Approximate values from a learned model (not calculations).

With ML-r2SCAN+D3, we obtain for amorphous S78Ga14Ge8 (remark: a learned potential made the glass) a predicted gap without tail states of 1.84 eV.
With ML-HSE, we obtain for amorphous Si39Mg37Sr24 oxynitride with 10% N (remark: a learned potential made the glass) a predicted gap with tail states of 4.33 eV.
Calculations on amorphous Al2O3–Ta2O5–SiO2 (39.5 mol% Al2O3, 28.6 mol% Ta2O5, 31.9 mol% SiO2) with ML-r²SCAN (remark: a learned potential made the glass) yield a predicted gap with tail states of 3.80 eV.
With ML-HSE, we obtain for amorphous As42Te27Se19Sb12 (remark: a learned potential made the glass) a predicted gap without tail states of 1.55 eV.